Machine-learning estimates, not calculations

surrogate r2SCAN predicts that N_i diffusion in rhombohedral lanthanum aluminate in R-3c (q = -3) has a migration barrier of 1.66 eV.

surrogate r2SCAN gives Cu_i diffusion in wurtzite gallium nitride in P6_3mc (q = +2) a migration barrier of 0.83 eV.

estimated r2SCAN predicts that Br migration by the interstitial mechanism in YOF in R-3m (rhombohedral, charge +1) has a migration barrier of 1.23 eV.

estimated r2SCAN predicts that Fe_i diffusion in tetragonal tin monoxide in P4/nmm (q = +3) has a migration barrier of 0.76 eV.

estimated HSE06 gives C_i diffusion in α-quartz silica in P3_221 (q = +4) a migration barrier of 1.21 eV.

estimated HSE06 gives Te migration by the interstitial mechanism in Al2O3 in R-3c (corundum, charge +2) a migration barrier of 2.48 eV.

estimated r2SCAN predicts that migration of the Ge_N–V_N pair in WC-type tantalum nitride in P-6m2 has a migration barrier of 4.5 eV.

ML-r2SCAN predicts that S_i diffusion in orthorhombic yttrium fluoride in Pnma (q = +2) has a migration barrier of 1.17 eV.

ML-predicted r2SCAN predicts that Ni migration by the interstitial mechanism in MoS2 in P63/mmc (bulk 2H, charge +2) has a migration barrier of 1.11 eV.

estimated HSE06 predicts that Ta migration by the interstitial mechanism in In2O3 in Ia-3 (bixbyite, charge +1) has a migration barrier of 1.99 eV.

surrogate r2SCAN gives Sr_i diffusion in polar orthorhombic hafnium oxide in Pca2_1 (q = +2) a migration barrier of 2.02 eV.

surrogate r2SCAN gives Co_i diffusion in α-quartz germanium dioxide in P3_121 (q = +3) a migration barrier of 0.47 eV.

surrogate r2SCAN predicts that O migration by the vacancy mechanism in SiC in F-43m (3C, on Si's site, paired with a vacancy of Si, charge +1) has a migration barrier of 6.85 eV.

estimated r2SCAN gives C migration by the vacancy mechanism in Sc2O3 in Ia-3 (bixbyite, on O's site, paired with a vacancy of O, charge +2) a migration barrier of 1.86 eV.

ML-HSE06 predicts that Pt_i diffusion in wurtzite beryllium oxide in P6_3mc (q = 0) has a migration barrier of 1.05 eV.

ML-estimated r2SCAN gives migration of the Zr_Ga–V_Ga pair in zinc-blende gallium antimonide in F-43m (q = -2) a migration barrier of 1.91 eV.

ML-predicted r2SCAN predicts that C_i diffusion in zinc-blende gallium phosphide in F-43m (q = -2) has a migration barrier of 1.09 eV.

ML-r2SCAN gives Cr_i diffusion in rutile tin dioxide in P4_2/mnm (q = +2) a migration barrier of 0.87 eV.

surrogate r2SCAN gives Ru_i diffusion in wurtzite zinc oxide in P6_3mc (q = +1) a migration barrier of 1 eV.

ML-predicted r2SCAN predicts that N_i diffusion in fluorite-type calcium fluoride in Fm-3m (q = +3) has a migration barrier of 0.9 eV.

ML-HSE06 predicts that I migration by the vacancy mechanism in Si3N4 in P63/m (β-phase, on N's site, paired with a vacancy of N, charge +3) has a migration barrier of 5.01 eV.

ML-predicted r2SCAN gives Sn_i diffusion in zinc-blende ZnS in F-43m (q = +2) a migration barrier of 1.04 eV.

ML-r2SCAN gives Mn migration by the vacancy mechanism in ZrO2 in P42/nmc (tetragonal, on Zr's site, paired with a vacancy of Zr, charge -4) a migration barrier of 2.96 eV.

surrogate r2SCAN gives As migration by the vacancy mechanism in ZnSe in F-43m (zinc-blende, on Se's site, paired with a vacancy of Se, charge -1) a migration barrier of 2.36 eV.

ML-HSE06 predicts that Nb_i diffusion in orthorhombic disilicon dinitride oxide in Cmc2_1 (q = +2) has a migration barrier of 0.9 eV.

ML-estimated r2SCAN predicts that Cr migration by the vacancy mechanism in ZrN in Fm-3m (rock-salt, on N's site, paired with a vacancy of N) has a migration barrier of 3.77 eV.

ML-r2SCAN gives Fe_i diffusion in zinc-blende gallium arsenide in F-43m (q = 0) a migration barrier of 0.54 eV.

ML-estimated HSE06 predicts that As_i diffusion in β-gallium oxide in C2/m (q = +1) has a migration barrier of 0.51 eV.

ML-estimated r2SCAN gives Pt_i diffusion in zinc-blende ZnTe in F-43m (q = +1) a migration barrier of 0.5 eV.

ML-predicted r2SCAN gives Zr migration by the interstitial mechanism in Si in Fd-3m (diamond-cubic, charge 0) a migration barrier of 2.18 eV.

ML-predicted HSE06 gives migration of the Sb_C–V_C pair in diamond-cubic carbon in Fd-3m (q = 0) a migration barrier of 9.88 eV.

ML-predicted HSE06 predicts that K migration by the vacancy mechanism in InP in F-43m (zinc-blende, on In's site, paired with a vacancy of In, charge -5) has a migration barrier of 2.18 eV.